Machine-learning estimates, not calculations

Formula	Space group	Case	Theory	Remark	Result
cubic Y2O3	-	titanium substituting for yttrium adjacent to nitrogen substituting for oxygen (TiY–NO)	ML-predicted HSE	-	association energy (isolated defects minus complex) for N_{O}⁻¹ + Ti_{Y}⁺¹ → (N_{O}–Ti_{Y})⁰ 1 eV
gallium phosphide GaP	-	selenium substituting for phosphorus adjacent to iodine substituting for phosphorus (SeP–IP)	ML-HSE	-	association energy (isolated defects minus complex) for I_{P}⁰ + Se_{P}⁺¹ → (I_{P}–Se_{P})⁺¹ 0.04 eV
InGaZnO4	P2/m	Lu on Ga's site next to Re on Zn's site, an ordered alloy	ML-predicted HSE	shallow levels aren't counted	(+2/+1) charge transition level above the VBM 2.61 eV
tin oxide SnO	P4/nmm, #129	vacancy-mediated bromine diffusion on the oxygen sublattice, tetragonal, triply positive	surrogate r²SCAN	-	migration barrier 1.53 eV
4H-SiC	P63mc, #186	beryllium at an interstitial site adjacent to scandium substituting for silicon (Be_{i}–Sc_{Si})	estimated HSE	-	association energy (isolated defects minus complex) for neutral defects 2.45 eV
monoclinic Ga2O3	-	molybdenum substituting for gallium adjacent to chlorine substituting for oxygen (MoGa–ClO)	ML-HSE	shallow levels aren't counted	(+2/+1) charge transition level above the VBM 2.57 eV
h-BN	-	magnesium substituting for boron adjacent to lanthanum substituting for boron (MgB–LaB)	surrogate HSE	-	association energy (isolated defects minus complex) for La_{B}⁰ + Mg_{B}⁰ → (La_{B}–Mg_{B})⁰ 1.58 eV
aluminum oxide Al2O3	R-3c, #167	vacancy-mediated cadmium diffusion on the aluminum sublattice, corundum, net charge -4	ML-predicted r²SCAN	-	migration barrier 2.48 eV
hafnium oxide HfO2	Pca21, #29	tungsten substituting for hafnium adjacent to phosphorus substituting for hafnium (WHf–PHf)	ML-predicted HSE	-	association energy (isolated defects minus complex) for P_{Hf}⁻¹ + W_{Hf}⁻² → (P_{Hf}–W_{Hf})⁻³ 0.43 eV
anatase (TiO2)	-	phosphorus substituting for titanium adjacent to nitrogen substituting for oxygen (PTi–NO)	ML-predicted HSE	shallow levels aren't counted	(+6/0) charge transition level above the VBM 2.15 eV
sinoite (Si2N2O)	-	chlorine substituting for nitrogen adjacent to boron substituting for silicon (ClN–BSi)	estimated HSE	shallow levels aren't counted	(+1/-1) charge transition level above the VBM 4.7 eV
β-Si3N4	P63/m	Mg on Si's site next to Te on N's site	estimated HSE	shallow levels aren't counted	(+2/+1) charge transition level above the VBM 0.99 eV
gallium nitride GaN	-	vacant nitrogen site adjacent to phosphorus substituting for gallium (VN–PGa)	estimated HSE	-	association energy (isolated defects minus complex) for P_{Ga}⁰ + Va_{N}⁺¹ → (P_{Ga}–Va_{N})⁺¹ 1.86 eV
hafnium zirconium oxide HfZrO4	Pc, #7	scandium substituting for hafnium adjacent to manganese substituting for zirconium (ScHf–MnZr), ordered alloy	ML-estimated HSE	shallow levels aren't counted	(-1/-2) charge transition level above the VBM 2.13 eV
aluminum nitride AlN	-	iron substituting for aluminum adjacent to arsenic substituting for nitrogen (FeAl–AsN)	ML-HSE	-	association energy (isolated defects minus complex) for Fermi level at the valence band maximum 0.92 eV
magnesium oxide MgO	-	fluorine at an interstitial site adjacent to beryllium substituting for magnesium (F_{i}–Be_{Mg})	surrogate HSE	-	association energy (isolated defects minus complex) for Be_{Mg}⁰ + F_{i}⁺¹ → (Be_{Mg}–F_{i})⁺¹ 1.17 eV